At the ML-r²SCAN level, orthorhombic CaMnOSe (space group Pca2$_{1}$) (remark: without LO-TO splitting) shows a highest phonon wavenumber at q = 0 (without LO–TO splitting) of 519 cm^-1.

According to ML-r²SCAN, Mo3As6O6N8 (space group P-3) (remark: without LO-TO splitting) has a highest phonon wavenumber at q = 0 (without LO–TO splitting) of 1105 cm^-1.

According to ML-r²SCAN+U, tetragonal CoFeAlO$_{4}$ (cobalt iron aluminum oxide) (space group P4$_{1}$) (remark: without LO-TO splitting) has a highest phonon wavenumber at q = 0 (without LO–TO splitting) of 719 cm^-1.

According to ML-r²SCAN+U, orthorhombic Fe$_{5}$Ge$_{3}$O$_{12}$ (space group Fdd2) (remark: without LO-TO splitting) has a highest phonon wavenumber at q = 0 (without LO–TO splitting) of 809 cm^-1.

At the ML-r²SCAN+rVV10 level, Ba4Na9Sr2Np3S18 (space group C2/m) (remark: without LO-TO splitting) shows a highest phonon wavenumber at q = 0 (without LO–TO splitting) of 318 cm^-1.

At the ML-r²SCAN+U level, CoHfF6 (space group R-3) (remark: without LO-TO splitting) shows a highest phonon wavenumber at q = 0 (without LO–TO splitting) of 649 cm^-1.

According to ML-r²SCAN+U, monoclinic GeFeO$_{3}$ (space group C2/c) (remark: without LO-TO splitting) has a highest phonon wavenumber at q = 0 (without LO–TO splitting) of 827 cm^-1.

At the ML-r²SCAN+U level, monoclinic Y$_{4}$Fe$_{3}$W$_{2}$O$_{18}$ (yttrium iron tungsten oxide) (space group P2$_{1}$/m) (remark: without LO-TO splitting) shows a highest phonon wavenumber at q = 0 (without LO–TO splitting) of 846 cm^-1.

According to ML-r²SCAN+rVV10, triclinic SrAg$_{2}$GeTe$_{3}$Se (space group P1) (remark: without LO-TO splitting) has a highest phonon wavenumber at q = 0 (without LO–TO splitting) of 257 cm^-1.

At the ML-r²SCAN+rVV10 level, orthorhombic Cs$_{2}$RbCl$_{3}$ (cesium rubidium chloride) (space group Pnma) (remark: without LO-TO splitting) shows a highest phonon wavenumber at q = 0 (without LO–TO splitting) of 174 cm^-1.

At the ML-r²SCAN+U level, triclinic Fe$_{8}$O$_{9}$(OH)$_{6}$ (space group P1) (remark: without LO-TO splitting) shows a highest phonon wavenumber at q = 0 (without LO–TO splitting) of 3426 cm^-1.

According to ML-r²SCAN, tetragonal LuHf$_{3}$Al$_{7}$WN$_{14}$ (space group I$\bar{4}$) (remark: without LO-TO splitting) has a highest phonon wavenumber at q = 0 (without LO–TO splitting) of 875 cm^-1.

According to ML-r²SCAN, BaNa2TiZnGeO7 (space group P21/c) (remark: without LO-TO splitting) has a highest phonon wavenumber at q = 0 (without LO–TO splitting) of 852 cm^-1.

According to ML-r²SCAN, orthorhombic intermetallic Hf$_{2}$Al (space group Pmm2) (remark: without LO-TO splitting) has a highest phonon wavenumber at q = 0 (without LO–TO splitting) of 330 cm^-1.

At the ML-r²SCANh level, monoclinic NaB$_{6}$C$_{3}$N$_{3}$ (space group C2/m) (remark: without LO-TO splitting) shows a highest phonon wavenumber at q = 0 (without LO–TO splitting) of 1458 cm^-1.

At the ML-HSE06 level, triclinic Lu$_{3}$NbO$_{7}$ (lutetium niobium oxide) (space group P$\bar{1}$) (remark: without LO-TO splitting) shows a highest phonon wavenumber at q = 0 (without LO–TO splitting) of 865 cm^-1.

According to ML-r²SCAN, monoclinic SrZrSi$_{2}$O$_{7}$ (space group C2) (remark: without LO-TO splitting) has a highest phonon wavenumber at q = 0 (without LO–TO splitting) of 1044 cm^-1.

At the ML-r²SCAN+U level, triclinic Yb$_{2}$CoTiO$_{6}$ (ytterbium cobalt titanium oxide) (space group P1) (remark: without LO-TO splitting) shows a highest phonon wavenumber at q = 0 (without LO–TO splitting) of 672 cm^-1.

At the ML-r²SCAN level, tetragonal CsBa$_{4}$Al$_{7}$Ge$_{5}$ (cesium barium aluminum germanide) (space group I4mm) (remark: without LO-TO splitting) shows a highest phonon wavenumber at q = 0 (without LO–TO splitting) of 367 cm^-1.

At the ML-r²SCAN level, monoclinic Al$_{12}$Zn$_{2}$ReB$_{6}$O$_{36}$ (space group P2$_{1}$) (remark: without LO-TO splitting) shows a highest phonon wavenumber at q = 0 (without LO–TO splitting) of 1248 cm^-1.

According to ML-r²SCAN, hexagonal intermetallic Ni$_{2}$Al (space group P6$_{3}$/mmc) (remark: without LO-TO splitting) has a highest phonon wavenumber at q = 0 (without LO–TO splitting) of 377 cm^-1.

At the ML-r²SCAN level, orthorhombic Zr$_{2}$Be$_{2}$CdO$_{7}$ (zirconium beryllium cadmium oxide) (space group Amm2) (remark: without LO-TO splitting) shows a highest phonon wavenumber at q = 0 (without LO–TO splitting) of 885 cm^-1.

At the ML-r²SCAN level, cubic BeCo$_{2}$S$_{4}$ (beryllium cobalt sulfide) (space group Fd$\bar{3}$m) (remark: without LO-TO splitting) shows a highest phonon wavenumber at q = 0 (without LO–TO splitting) of 543 cm^-1.

According to ML-r²SCAN0, monoclinic Po$_{4}$GePd$_{7}$O$_{16}$ (space group P2$_{1}$/m) (remark: without LO-TO splitting) has a highest phonon wavenumber at q = 0 (without LO–TO splitting) of 740 cm^-1.

At the ML-HSE06 level, orthorhombic Sr$_{23}$MgHf$_{4}$O$_{32}$ (strontium magnesium hafnium oxide) (space group Amm2) (remark: without LO-TO splitting) shows a highest phonon wavenumber at q = 0 (without LO–TO splitting) of 628 cm^-1.

According to ML-PBEsol+U, cubic Mg$_{6}$OsO$_{8}$ (magnesium osmium oxide) (space group Fm$\bar{3}$m) (remark: without LO-TO splitting) has a highest phonon wavenumber at q = 0 (without LO–TO splitting) of 645 cm^-1.

At the ML-r²SCAN level, monoclinic Sr$_{2}$GaNbO$_{6}$ (strontium gallium niobium oxide) (space group C2/m) (remark: without LO-TO splitting) shows a highest phonon wavenumber at q = 0 (without LO–TO splitting) of 841 cm^-1.

At the ML-r²SCAN level, Ba4CeCu6O12 (space group Pmmn) (remark: without LO-TO splitting) shows a highest phonon wavenumber at q = 0 (without LO–TO splitting) of 643 cm^-1.

According to ML-r²SCAN, orthorhombic Ni$_{4}$GeSi (space group Pnma) (remark: without LO-TO splitting) has a highest phonon wavenumber at q = 0 (without LO–TO splitting) of 405 cm^-1.

According to ML-r²SCAN, Fe3ScO6 (space group R-3) (remark: without LO-TO splitting) has a highest phonon wavenumber at q = 0 (without LO–TO splitting) of 686 cm^-1.

According to ML-r²SCAN, monoclinic K$_{2}$BaNaHgF$_{8}$ (space group P2) (remark: without LO-TO splitting) has a highest phonon wavenumber at q = 0 (without LO–TO splitting) of 446 cm^-1.

At the ML-r²SCAN+rVV10 level, tetragonal Fr$_{2}$CuBrCl$_{6}$ (space group I4/mmm) (remark: without LO-TO splitting) shows a highest phonon wavenumber at q = 0 (without LO–TO splitting) of 338 cm^-1.